Neural-network predictions for materials that may not exist (not simulated directly)

* InSiSe glass (atomic ratio In:Si:Se = 10:8:82): ML-r2SCAN with HSE06's shift (remark: a learned potential made the glass; this method failed a lab check) predicted Tauc-plot optical bandgap 1.43 eV
* Ge₄Ta₃Zr₂ (space group No. 62), (100) face: ML-DFT (r2SCAN) work function 3.81 eV
* Cu₂F₁₂Hf₂Ni (space group No. 2): ML-hybrid DFT (HSE06) ε_∞ 2.37
* NTe glass (atomic ratio N:Te = 41:59): an ML model of a learned potential mass density ρ_m 5.08 g/cc
* CaCr₄Mg₄NaO₂₄Si₅V (space group No. 120): ML-r2SCAN+U bulk elastic modulus 165 GPa
* AgHfO₉V₂Y (space group No. 147), (011̄3) face, from the bulk band edges: ML-hybrid DFT (HSE06) ionization energy 8.04 eV
* junction between β-Al₁.₅In₀.₅O₃ and β-Al₀.₇₅In₀.₂₅GaO₃, coherently strained to (2̄01)-oriented β-Al₁.₅Ga₀.₅O₃: an ML model of a dielectric-dependent hybrid + SOC (remark: this method failed a lab check) valence band offset of the first layer with respect to the second layer -0.07 eV
* Cr₃Ge₄In₈Ni (space group No. 55): ML-DFT-LDA G 41.6 GPa
* film of I4/mmm Ba₂SnO₄(001) on Pbcn CaNb₂O₆(100), coincidence cell 4: ML-r2SCAN+rVV10 with HSE06 band edges valence band offset of the film with respect to the substrate 0.96 eV
* GeHfSe₃ (space group No. 62): ML-HSE06+D3 predicted E_g 1.29 eV
* TlV on amorphous Al2O3: ML-DFT (r2SCAN) (remark: a learned potential made the glass) unrelaxed work of separation 0.40 J/m2
* F-43m BN(100) on P2/c ScTaO4(110): ML-r2SCAN+rVV10 with HSE06 band edges valence band offset of the film with respect to the substrate 2.46 eV
* crystalline Zr₃WN₄ on a-Al₂O₃: ML-DFT (r2SCAN) (remark: a learned potential made the glass; this method failed a lab check) effective gate work function φ_m,eff 4.51 eV
* HfSiTa₂ (space group No. 63), (001) face: an ML model of the study of adsorption in HSE06 (starting from r2SCAN's structures) ΔE_O* (HSE06) -3.07 eV
* GeNi₃Y₄ (space group No. 25): ML-DFT (r2SCAN) G 26.1 GPa
* F4̄3m ZnS(110) on a P4₂/m La₂Pd₂O₅(110) substrate: ML-r2SCAN+rVV10 (remark: this method failed a lab check) ideal work of separation 0.93 J/m2
* Zr5Ge3 on N-terminated diamond(001): ML-DFT (r2SCAN) interface energy E_int 1.99 J/m2
* (Gd,Sc)O_x-inserted amorphous SiO₂/HfO₂ (inserted cations: 75% Gd, 25% Sc): ML-DFT (r2SCAN) (remark: a learned potential made the glass; this method failed a lab check; the HfO2 is largely crystalline) change in threshold voltage -0.380 V
* Hg3BeS4 (space group Pmn21): ML-GW (G0W0@r2SCAN) predicted E_g 1.44 eV
* amorphous Ti56Sb36Y8 oxide: ML-DFT (r2SCAN) (remark: a learned potential made the glass) predicted band gap E_g including band-tail states 2.85 eV
* Bi(SO3)Cl (space group P212121): ML-r2SCAN+rVV10 predicted E_g 4.03 eV
* junction between InP and Al₀.₉₃₇₅Ga₀.₀₆₂₅As, coherently strained to (110)-oriented InP: ML-HSE06 + SOC (remark: this method failed a lab check) valence band offset of the first layer with respect to the second layer -0.09 eV
* Cmcm ScSi(001)/P4/nmm BaHfN₂(001) stack: ML-r2SCAN+rVV10 with HSE06 band edges (remark: this method failed a lab check) E_c − E_F at the interface 0.33 eV
* Nb₁₂.₆Ti₉.₉Ta₇.₅O₇₀ glass: ML-r2SCAN+rVV10 (remark: a learned potential made the glass) formation energy E_f -3.02 eV per atom